formula  symmetry  system  theory  remark  transition level above valence band (0/-1) [eV]
C2H2Cs2N10  P2_12_12_1  Vac_C defect  ML-HSE06  further charges may be stable  3.51
Ba2YAg5Te6  C2/m  K_Ba defect  ML-r2SCAN with HSE06 band edges  further charges may be stable  0.00
Cu3Ga3Te4Se2  C2  N on Te's site  ML-r2SCAN+rVV10 with HSE06 band edges  further charges may be stable  0.02
RbCsTe  Pnma  Cs vacancy  ML-r2SCAN+rVV10 with HSE06 band edges  further charges may be stable  0.73
Ag3VO4  P-43m  interstitial Ag  ML-r2SCAN with HSE06 band edges  further charges may be stable  2.00
cadmium selenide (CdSe)  P6_3mc  As_Se defect  ML-HSE06  further charges may be stable  0.69
SrInF5  C2/c  Mg_In defect  ML-DD-RSH-CAM  further charges may be stable  4.71
germania (GeO2)  I-42d  Cl_O defect  ML-HSE06  further charges may be stable  4.38
BN  P63/mmc  S on N's site  ML-r2SCAN+rVV10 with HSE06 band edges  further charges may be stable  4.55
Ir10Te4S13  Cm  Te_Ir defect  ML-HSE06  further charges may be stable  0.77
Ba6Sr4V6O25  R3  O_i defect  ML-r2SCAN with HSE06 band edges  further charges may be stable  2.46
Sr2V2TeO9  P-1  N on O's site  ML-HSE06  further charges may be stable  1.52
kesterite Ag2ZnSnTe4  -  Vac_Ag defect  ML-r2SCAN+rVV10 with HSE06 band edges  further charges may be stable  0.03
KLi4NbO5  P-1  Ni_O defect  ML-HSE06  further charges may be stable  3.58
Ca4In2Te2Se5  P4/mbm  Mg_In defect  ML-r2SCAN+rVV10 with HSE06 band edges  further charges may be stable  0.27
DyPtSb  F-43m  Si_Sb defect  ML-HSE06  further charges may be stable; 4f levels left out  0.00
Cu2CdSnSe2S2  C2  Al on Sn's site  ML-HSE06  further charges may be stable  0.04
Be2Hg7Te8Ir2S4  P-43m  Be_Te defect  ML-DD-RSH-CAM  further charges may be stable  0.63
calcium tin oxide (CaSnO3)  I4_1/a  Li_Ca defect  ML-DD-RSH-CAM  further charges may be stable  2.24
YSc3O6  Ia-3  Mn_Sc defect  ML-HSE06  further charges may be stable  2.52
Bi2TeS2  R3m  Pb_Bi defect  ML-HSE06  further charges may be stable  0.05
zinc pyrovanadate (Zn2V2O7)  C2/c  N_O defect  ML-HSE06  further charges may be stable  1.87
Al2Te5  C2/m  N_Te defect  ML-r2SCAN+rVV10 with HSE06 band edges  further charges may be stable  0.05
ordered SiSe1.5Te0.5  Cm  Sb_Te defect  ML-r2SCAN+rVV10 with HSE06 band edges  further charges may be stable  1.46